Values estimated by a neural network for known or invented materials (not first-principles results)

V3Sn contact on gallium phosphide (100) / ML-DFT-r2SCAN / interface energy per unit area: 0.26 J/m^2
VRh3 on H-terminated diamond(111) / ML-DFT-r2SCAN / interface energy per unit area: 1.31 J/m^2
indium bismuthide contact on H-terminated diamond(100) / ML-DFT-r2SCAN / interface energy per unit area: 0.65 J/m^2
Mo3Si on 4H-SiC(000-1) / ML-DFT-r2SCAN / interface energy per unit area: 2.21 J/m^2
HfMo2 contact on H-terminated diamond(110) / ML-DFT-r2SCAN / interface energy per unit area: 1.72 J/m^2
Zr3Si2 on H-terminated diamond(001) / ML-DFT-r2SCAN / interface energy per unit area: 2.17 J/m^2
ScNiSi contact on zinc oxide (000-1) / ML-DFT-r2SCAN / interface energy per unit area: -3.02 J/m^2
PdSn3 contact on c-BN(110) / ML-DFT-r2SCAN / interface energy per unit area: 3.48 J/m^2
ZrMo2 contact on indium phosphide (110) / ML-DFT-r2SCAN / interface energy per unit area: -0.28 J/m^2
niobium contact on boron phosphide (001) / ML-DFT-r2SCAN / interface energy per unit area: 0.56 J/m^2
Ta2Se on AlGaN2(10-10) / ML-DFT-r2SCAN / interface energy per unit area: 0.98 J/m^2
Ni5Ga3 contact on zinc sulfide (001) / ML-DFT-r2SCAN / interface energy per unit area: 1.16 J/m^2